{"compound": "interface between Au3Mn and Al2O3", "method": "ML-r²SCAN", "remark": "a learned potential made the glass; this method failed a lab check", "effective work function [eV]": 4.80}
{"compound": "Ga on amorphous Al2O3", "method": "ML-r²SCAN", "remark": "a learned potential made the glass; this method failed a lab check", "effective work function [eV]": 3.97}
{"compound": "interface between Nb3Sc and HfSiO4", "method": "ML-r²SCAN", "remark": "a learned potential made the glass; this method failed a lab check", "effective work function [eV]": 3.84}
{"compound": "interface between WPt and Al2O3", "method": "ML-r²SCAN", "remark": "a learned potential made the glass; this method failed a lab check", "effective work function [eV]": 4.75}
{"compound": "interface between crystalline IrTc and Al2O3", "method": "ML-r²SCAN", "remark": "a learned potential made the glass; this method failed a lab check", "effective work function [eV]": 4.90}
{"compound": "Pb3Ga on amorphous ZrO2", "method": "ML-r²SCAN", "remark": "a learned potential made the glass; this method failed a lab check", "effective work function [eV]": 4.09}
{"compound": "interface between crystalline RuTi and HfSiO4", "method": "ML-r²SCAN", "remark": "a learned potential made the glass; this method failed a lab check", "effective work function [eV]": 4.23}
{"compound": "interface between ZrPt and Al2O3", "method": "ML-r²SCAN", "remark": "a learned potential made the glass; this method failed a lab check", "effective work function [eV]": 3.88}
{"compound": "crystalline Ru3W on amorphous HfO2", "method": "ML-r²SCAN", "remark": "a learned potential made the glass; this method failed a lab check", "effective work function [eV]": 4.34}
{"compound": "interface between crystalline Cr3Nb and HfO2", "method": "ML-r²SCAN", "remark": "a learned potential made the glass; this method failed a lab check", "effective work function [eV]": 3.86}
{"compound": "interface between largely disordered WLu and HfO2", "method": "ML-r²SCAN", "remark": "a learned potential made the glass; this method failed a lab check", "effective work function [eV]": 3.44}
{"compound": "interface between Al3Y and HfO2", "method": "ML-r²SCAN", "remark": "a learned potential made the glass; this method failed a lab check", "effective work function [eV]": 3.42}
{"compound": "interface between crystalline W3ZrC4 and Al2O3", "method": "ML-r²SCAN", "remark": "a learned potential made the glass; this method failed a lab check", "effective work function [eV]": 3.97}
{"compound": "interface between Au3Cr and SiO2", "method": "ML-r²SCAN", "remark": "a learned potential made the glass; this method failed a lab check", "effective work function [eV]": 4.51}
{"compound": "Ti3Nb on amorphous Al2O3 with 7 O/nm² between them", "method": "ML-r²SCAN", "remark": "a learned potential made the glass; this method failed a lab check", "effective work function [eV]": 3.76}
{"compound": "interface between TaRu and Al2O3", "method": "ML-r²SCAN", "remark": "a learned potential made the glass; this method failed a lab check", "effective work function [eV]": 4.09}
{"compound": "crystalline Au3Cu on amorphous SiO2", "method": "ML-r²SCAN", "remark": "a learned potential made the glass; this method failed a lab check", "effective work function [eV]": 4.87}
{"compound": "interface between Ta3Re and SiO2", "method": "ML-r²SCAN", "remark": "a learned potential made the glass; this method failed a lab check", "effective work function [eV]": 4.01}
{"compound": "interface between CuTa and HfO2, with 7 O/nm² at the interface", "method": "ML-r²SCAN", "remark": "a learned potential made the glass; this method failed a lab check", "effective work function [eV]": 4.49}
{"compound": "interface between Pd3Hf and HfSiO4", "method": "ML-r²SCAN", "remark": "a learned potential made the glass; this method failed a lab check", "effective work function [eV]": 4.45}
{"compound": "interface between Ca3Pt and SiO2", "method": "ML-r²SCAN", "remark": "a learned potential made the glass; this method failed a lab check", "effective work function [eV]": 2.96}
{"compound": "largely disordered Pb3Re on amorphous HfO2", "method": "ML-r²SCAN", "remark": "a learned potential made the glass; this method failed a lab check", "effective work function [eV]": 4.13}
{"compound": "interface between W3Co and ZrO2", "method": "ML-r²SCAN", "remark": "a learned potential made the glass; this method failed a lab check", "effective work function [eV]": 4.11}
{"compound": "interface between AuBe and HfSiO4, with 4.5 O/nm² at the interface", "method": "ML-r²SCAN", "remark": "a learned potential made the glass; this method failed a lab check", "effective work function [eV]": 4.59}
{"compound": "RhZn on amorphous Al2O3", "method": "ML-r²SCAN", "remark": "a learned potential made the glass; this method failed a lab check", "effective work function [eV]": 4.12}
{"compound": "interface between Ru3W and Al2O3", "method": "ML-r²SCAN", "remark": "a learned potential made the glass; this method failed a lab check", "effective work function [eV]": 4.43}
{"compound": "interface between ScSb and Al2O3", "method": "ML-r²SCAN", "remark": "a learned potential made the glass; this method failed a lab check", "effective work function [eV]": 3.58}
{"compound": "interface between CrPt and HfO2", "method": "ML-r²SCAN", "remark": "a learned potential made the glass; this method failed a lab check", "effective work function [eV]": 4.36}
{"compound": "interface between crystalline Ta3ZrN4 and HfO2", "method": "ML-r²SCAN", "remark": "a learned potential made the glass; this method failed a lab check", "effective work function [eV]": 4.47}
{"compound": "GaTa on amorphous Al2O3 with 7 O/nm² between them", "method": "ML-r²SCAN", "remark": "a learned potential made the glass; this method failed a lab check", "effective work function [eV]": 4.82}
{"compound": "interface between AlTl and HfSiO4", "method": "ML-r²SCAN", "remark": "a learned potential made the glass; this method failed a lab check", "effective work function [eV]": 3.94}
{"compound": "interface between TaV and HfO2", "method": "ML-r²SCAN", "remark": "a learned potential made the glass; this method failed a lab check", "effective work function [eV]": 3.76}